Machine-learning estimates, not calculations

Task: estimate the ML-estimated r2SCAN+rVV10 result for orthorhombic Nb5B6 (010) covered by hexagonal Ti5Si3 (10-11).
Answer: work of separation 4.69 J/m²

Q: What does ML-estimated r2SCAN+rVV10 give for spinel MgSc2S4 (100) covered by oP10-CrB4 (101) (remark: this method failed a lab check: work of separation)?
A: The work of separation is 1.3 J/m².

Task: estimate the ML-estimated r2SCAN+rVV10 result for cubic SrO (100) covered by orthorhombic MgTi2O5 (110).
Answer: work of separation 1.07 J/m²

Task: estimate the ML-estimated r2SCAN+rVV10 result for monoclinic LaTaO4 (001) covered by orthorhombic V2MoO8 (010).
Answer: work of separation 1.17 J/m²

Q: What does ML-estimated r2SCAN+rVV10 give for rhombohedral KErTe2 (0001) covered by tetragonal Bi2O2Te (103)?
A: The work of separation is 0.32 J/m².

Q: What does ML-estimated r2SCAN+rVV10 give for tetragonal AgGaS2 (101) covered by cubic MgAl2O4 (100)?
A: The work of separation is 1.72 J/m².

Q: What does ML-estimated r2SCAN+rVV10 give for L12 ScRh3 (100) covered by cubic ScPt (111)?
A: The work of separation is 3.81 J/m².

Q: What does ML-estimated r2SCAN+rVV10 give for orthorhombic LaAsTe (001) covered by cubic YMg (100) (remark: this method failed a lab check: work of separation)?
A: The work of separation is 2.22 J/m².

Q: What does ML-estimated r2SCAN+rVV10 give for the CuZn (110)–Ga-terminated Ti2GaC (0001) interface (remark: this method has passed no lab check, and failed one on pairs that react)?
A: The work of separation is 2.62 J/m².

Q: What does ML-estimated r2SCAN+rVV10 give for cubic BeS (100) covered by aragonite-type NdBO3 (101)?
A: The work of separation is 1.48 J/m².

Q: What does ML-estimated r2SCAN+rVV10 give for tetragonal ZrO2 (101) covered by tetragonal Nb5Se4 (100) (remark: this method failed a lab check: work of separation)?
A: The work of separation is 0.57 J/m².

Task: estimate the ML-estimated r2SCAN+rVV10 result for I4/mmm Mn2Au(001) on Pmc21 AlInN2(010) [wurtzite (10-10)] (remark: this method failed a lab check: work of separation).
Answer: work of separation 2.44 J/m²

Task: estimate the ML-estimated r2SCAN+rVV10 result for P63/mmc Hf(10-10) on I4/mcm Ta2Ni(211).
Answer: work of separation 4.53 J/m²

Task: estimate the ML-estimated r2SCAN+rVV10 result for cuprite Cu2O (111) covered by orthorhombic BaI2 (001).
Answer: work of separation 0.89 J/m²

Task: estimate the ML-estimated r2SCAN+rVV10 result for Pm-3m ScRh3(100) on R-3c Zr3O(10-11).
Answer: work of separation 4.88 J/m²

Q: What does ML-estimated r2SCAN+rVV10 give for tetragonal Pd4Se (100) covered by hexagonal MoN (10-11)?
A: The work of separation is 3.12 J/m².

Q: What does ML-estimated r2SCAN+rVV10 give for Pm-3m VIr3(111) on R3m ZrCl2(0001) (remark: this method failed a lab check: work of separation)?
A: The work of separation is 0.37 J/m².

Task: estimate the ML-estimated r2SCAN+rVV10 result for rhombohedral Ge4As2Te7 (0001) covered by tetragonal Nb3Si2 (110) (remark: this method failed a lab check: work of separation).
Answer: work of separation 1.65 J/m²

Task: estimate the ML-estimated r2SCAN+rVV10 result for tetragonal NiSi3P4 (101) covered by rhombohedral CaSnF6 (01-12).
Answer: work of separation 0.58 J/m²

Q: What does ML-estimated r2SCAN+rVV10 give for monoclinic Sr2Ru3O10 (100) covered by cubic LaCd (111)?
A: The work of separation is 4.18 J/m².

Q: What does ML-estimated r2SCAN+rVV10 give for the Re (0001)–VN (001) interface (remark: this method has passed no lab check, and failed one on pairs that react)?
A: The work of separation is 2.64 J/m².

Q: What does ML-estimated r2SCAN+rVV10 give for the Ni (001)–VB (111) interface (remark: this method has passed no lab check, and failed one on pairs that react)?
A: The work of separation is 4.86 J/m².

Q: What does ML-estimated r2SCAN+rVV10 give for P63/mmc AuSn(10-10) on P6/mmm HfB2(10-11)?
A: The work of separation is 1.92 J/m².

Task: estimate the ML-estimated r2SCAN+rVV10 result for Cmc21 WP2(021) on I4/mmm ZrH2(101).
Answer: work of separation 2.44 J/m²

Q: What does ML-estimated r2SCAN+rVV10 give for hexagonal Pt2Si3 (0001) covered by orthorhombic ScGe (010)?
A: The work of separation is 2.51 J/m².

Q: What does ML-estimated r2SCAN+rVV10 give for monoclinic MnPS3 (001) covered by cubic LaRh2 (111) (remark: this method failed a lab check: work of separation)?
A: The work of separation is 1.56 J/m².

Task: estimate the ML-estimated r2SCAN+rVV10 result for cubic AlAs (110) covered by monoclinic Ti8Se3 (001) (remark: this method failed a lab check: work of separation).
Answer: work of separation 1.77 J/m²

Task: estimate the ML-estimated r2SCAN+rVV10 result for cubic TlBr (110) covered by hexagonal PtSb (10-11) (remark: this method failed a lab check: work of separation).
Answer: work of separation 0.72 J/m²

Task: estimate the ML-estimated r2SCAN+rVV10 result for hexagonal InGaO3 (0001) covered by hexagonal PtSb (10-10) (remark: this method failed a lab check: work of separation).
Answer: work of separation 0.79 J/m²

Q: What does ML-estimated r2SCAN+rVV10 give for cubic HfO2 (111) covered by hexagonal Ni3N (0001) (remark: this method failed a lab check: work of separation)?
A: The work of separation is 1.58 J/m².

Task: estimate the ML-estimated r2SCAN+rVV10 result for trigonal Ti2O (10-10) covered by orthorhombic PtGe (001).
Answer: work of separation 3.9 J/m²

Task: estimate the ML-estimated r2SCAN+rVV10 result for hexagonal K3As (0001) covered by α-BiTaO4 (010).
Answer: work of separation 1.42 J/m²